Estimates from a network trained on simulations for possibly hypothetical materials:

ML-r2SCAN gives InNb2 [I4/mcm] a resistivity times mean free path of 16.0 ×10⁻¹⁶ Ω m².
ML-r2SCAN gives BaOIn2 [Cmcm] a resistivity times mean free path of 33.9 ×10⁻¹⁶ Ω m².
ML-r2SCAN predicts that Mg2Ru5Ge [Pbam] has a resistivity times mean free path of 13.5 ×10⁻¹⁶ Ω m².
ML-r2SCAN predicts that Sn2Mg4YLa [Pmmm] has a resistivity times mean free path of 22.8 ×10⁻¹⁶ Ω m².
ML-r2SCAN gives CuV3Zr7C9 [P2/m] a resistivity times mean free path of 26.7 ×10⁻¹⁶ Ω m².
ML-r2SCAN gives AlAg8Ge2 [Immm] a resistivity times mean free path of 14.5 ×10⁻¹⁶ Ω m².
ML-r2SCAN gives InGa3Ba [P21/m] a resistivity times mean free path of 22.5 ×10⁻¹⁶ Ω m².
ML-r2SCAN gives ordered TiGe0.5Si0.5 [P21/m] a resistivity times mean free path of 36.6 ×10⁻¹⁶ Ω m².
ML-r2SCAN gives GaY5 [P4/mmm] a resistivity times mean free path of 29.8 ×10⁻¹⁶ Ω m².
ML-r2SCAN predicts that GaLaNi2 [I4/mmm] has a resistivity times mean free path of 13.1 ×10⁻¹⁶ Ω m².
ML-r2SCAN predicts that Zn5Ni6Sb [P4/mmm] has a resistivity times mean free path of 10.7 ×10⁻¹⁶ Ω m².
ML-r2SCAN gives TiZrGeC [P-6m2] a resistivity times mean free path of 13.9 ×10⁻¹⁶ Ω m².